# A fitted model's guesses for possibly hypothetical materials (not calculations)

P-4m2 InGaSb2(100) [zincblende (110)] on F-43m GaAs(100) / ML-r2SCAN+rVV10 with HSE06 band edges / valence offset (film less substrate) 0.44 eV